Neural-network predictions

ThNCl (space group P4/nmm) / ML-DFT (r2SCAN) / electronic permittivity by r2SCAN 5.51
NH4OsAsO4 (space group Pna21) / ML-DFT (r2SCAN) / electronic permittivity 4.65
TiZr3Se8 (space group R-3m) / ML-hybrid DFT (HSE06) / electronic permittivity 10.5
MgNi3O4 (space group P-421m) / ML-hybrid DFT (HSE06) / electronic permittivity 4.64
Ti4Sn3PbW4O28 (space group P2) / ML-hybrid DFT (HSE06) / electronic permittivity 4.86
RbPbCl3 (space group P-4n2) / ML-DFT (r2SCAN) / electronic permittivity by r2SCAN 3.50
Ba3Sc2P4 (space group Pnna) / ML-DFT (r2SCAN) / electronic permittivity by r2SCAN 7.57
TiAl2InMo3O15 (space group P-1) / ML-HSE06, on the structure from r2SCAN+U / electronic permittivity 4.24
CsRbHCl (space group P3m1) / ML-r2SCAN and r2SCAN+rVV10 / electronic permittivity 2.51
Li2ZrTeO6 (space group R3) / ML-hybrid DFT (HSE06) / electronic permittivity 3.78
LaZrSbO6 (space group P312) / ML-DFT (r2SCAN) / electronic permittivity 3.89
BaMgAg2Ge2S7 (space group C2) / ML-DFT (r2SCAN) / electronic permittivity 5.49
AgYSe2 (space group P212121) / ML-hybrid DFT (HSE06) / electronic permittivity 7.12
LaCuP2Se6 (space group R-3) / ML-hybrid DFT (HSE06) / electronic permittivity 6.37
CuSnIrS4 (space group Imma) / ML-DFT (r2SCAN) / electronic permittivity by r2SCAN 10.7
ZnSb2 (space group Pna21) / ML-hybrid DFT (HSE06) / electronic permittivity 11.8
Mg8Co8OTe3S12 (space group C2) / ML-DFT (r2SCAN) / electronic permittivity by r2SCAN 6.73
KLiSeO3·2H2O (space group Cm) / ML-DFT (r2SCAN) / electronic permittivity 2.46
NiMn(BO3)2 (space group P3112) / ML-hybrid DFT (HSE06) / electronic permittivity 4.95
CdAu2SnS4 (space group P2/c) / ML-DFT (r2SCAN) / electronic permittivity 7.67
Dy2Bi2Te3Se3 (space group P41) / ML-DFT (r2SCAN) / electronic permittivity by r2SCAN 14.1
Sc7P9O24 (space group P1) / ML-r2SCAN+U and HSE06 / electronic permittivity 3.43
BaIn2O4 (space group Pna21) / ML-r2SCANh / electronic permittivity 3.76
CaHfSnO4 (space group Pnma) / ML-r2SCAN+U and HSE06 / electronic permittivity 4.58